A fitted model's guesses for possibly hypothetical materials (not simulated directly):

compound & space group & system & theory & remark & result \\
\hline
Ir on a CdSe(10-10) substrate & - & - & ML-r²SCAN & - & interface energy E_int 1.68 J/m2 \\
Cs5SnP3 & P2_1/c & P monovacancy (VP), growth conditions giving the lowest defect formation energy & ML-r²SCAN with HSE06 band edges & further charges may be stable & midgap formation energy 0.57 eV \\
Sr6YGa(BO3)6(10-11) slab & R-3 & from the bulk band edges & ML-r²SCAN & - & ionization energy 6.45 eV \\
ZrTa15N3O21(10-12) slab & P6_3/mmc & - & ML-r²SCAN & - & work function Φ 4.03 eV \\